Surrogate-model predictions

a LaMg(100) (Pm-3m)/ScGe(010) (Cmcm) junction was studied in surrogate r2SCAN+rVV10, where its W_sep equals 1.6 J/m2. Within surrogate r2SCAN+rVV10, a V3Si(110) (Pm-3n)/Al(100) (Fm-3m) junction is found to have a W_sep of 4.1 J/m2. a NdHg(111) (Pm-3m)/BaMg2Sb2(0001) (P-3m1) junction was studied in surrogate r2SCAN+rVV10 (remark: this method failed a lab check: work of separation), where its W_sep equals 1.2 J/m2. a Be(0001) (P63/mmc)/LaMg(111) (Pm-3m) junction was studied in surrogate r2SCAN+rVV10, where its W_sep equals 2.4 J/m2. a W5Si3(101) (I4/mcm)/MoO2(100) (P42/mnm) junction was studied in surrogate r2SCAN+rVV10, where its W_sep equals 2.7 J/m2. Within surrogate r2SCAN+rVV10, a Nb2GaC(10-10) (P63/mmc)/HfSe2(0001) (P-3m1) junction (remark: this method failed a lab check: work of separation) is found to have a W_sep of 0.9 J/m2. an YMg(110) (Pm-3m)/BaNiO3(10-10) (P63/mmc) junction was studied in surrogate r2SCAN+rVV10 (remark: this method failed a lab check: work of separation), where its W_sep equals 3.8 J/m2. Within surrogate r2SCAN+rVV10, Pm-3m LuPd(100) on Pm-3n V3Si(100) is found to have a W_sep of 3.6 J/m2. Within surrogate r2SCAN+rVV10, a Pt3Si(11-1) (C2/m)/Sc2O2S(0001) (P63/mmc) junction (remark: this method failed a lab check: work of separation) is found to have a W_sep of 1 J/m2. Within surrogate r2SCAN+rVV10, a LaB6(111) (Pm-3m)/LaMg3(111) (Fm-3m) junction is found to have a W_sep of 1.8 J/m2. a Ti2O(0001) (P-3m1)/Co2FeAl(111) (Fm-3m) junction was studied in surrogate r2SCAN+rVV10, where its W_sep equals 5.5 J/m2. Within surrogate r2SCAN+rVV10, I-42d CdSnP2(100) on I4/mmm SnF4(001) is found to have a W_sep of 0.4 J/m2.